Approximate values from a learned model

tetragonal Hf$_{6}$AsN$_{4}$ in #99 was studied in ML-DFT-r2SCAN, where its mass density equals 13.0 g cm⁻³.